ML-r2SCAN+U+rVV10 gives AgV2Br6 [C2/m] an unscreened intraband plasma energy of 0.93 eV. ML-DFT-r2SCAN gives Pt2ZnRh2 [P4/mbm] an unscreened intraband plasma energy of 4.42 eV. ML-DFT-r2SCAN predicts that HfCoNiTl [F-43m] has an unscreened intraband plasma energy of 3.12 eV. ML-DFT-r2SCAN gives GeNi$_{2}$Ag [Pmmn] an unscreened intraband plasma energy of 5.46 eV.